ML-r²SCAN predicts that rhombohedral intermetallic TiZn$_{3}$Zr$_{3}$ (10$\bar{1}$4) [R$\bar{3}$m, No. 166] has a work function of 3.68 eV. ML-r²SCAN with HSE06 band edges gives C replacing O in orthorhombic calcium titanium tin oxide (CaTi$_{2}$SnO$_{6}$) [Pmn2$_{1}$, No. 31] (at the chemical potential limit most favorable to the defect) (remark: further charges may be stable) a formation energy with Fermi level in mid gap of 4.33 eV. ML-r²SCAN with HSE06 band edges gives Nb on Tl's site in TlB15As8P8 [C2] (remark: further charges may be stable) a transition level above valence band (0/-1) of 1.19 eV. ML-r²SCAN gives largely disordered Zr3Pt on amorphous HfSiO4 (remark: a learned potential made the glass; this method failed a lab check) an effective work function of 3.89 eV.